Sr2Si (010) (Pnma) grown on Si3N4 (10-10) (P31c) | ML-r2SCAN+rVV10 (remark: this method failed a lab check) | work of separation 2.78 J/m²
NaNd2YO6 in P2_1/c, monoclinic | ML-r2SCAN | effective mass of electrons 3.0 m0